# Neural-network predictions

Crystal; Functional; Remark; Unrelaxed W_sep [J/m^2]
Ni3Cu/a-Al2O3 interface; ML-DFT (r2SCAN); a learned potential made the glass; 1.44
AlSn on amorphous HfSiO4 with 4.5 O/nm² between them; ML-DFT (r2SCAN); a learned potential made the glass; 1.77
Pt3Rh/a-ZrO2 interface; ML-DFT (r2SCAN); a learned potential made the glass; 1.57
CrIr/a-Al2O3 interface, interfacial oxygen 2 nm⁻²; ML-DFT (r2SCAN); a learned potential made the glass; 2.08
crystalline Mo3Ru on amorphous Al2O3; ML-DFT (r2SCAN); a learned potential made the glass; 2.31
Ta3La/a-ZrO2 interface; ML-DFT (r2SCAN); a learned potential made the glass; 2.95
crystalline CrFe/a-HfO2 interface; ML-DFT (r2SCAN); a learned potential made the glass; 2.94
Nb3W/a-Al2O3 interface; ML-DFT (r2SCAN); a learned potential made the glass; 2.82
crystalline Hf3Zr/a-ZrO2 interface, interfacial oxygen 4.5 nm⁻²; ML-DFT (r2SCAN); a learned potential made the glass; 3.81
TaGe3 on amorphous HfO2; ML-DFT (r2SCAN); a learned potential made the glass; 0.87
Os3Pa/a-ZrO2 interface; ML-DFT (r2SCAN); a learned potential made the glass; 3.22
crystalline RuZn/a-Al2O3 interface; ML-DFT (r2SCAN); a learned potential made the glass; 1.24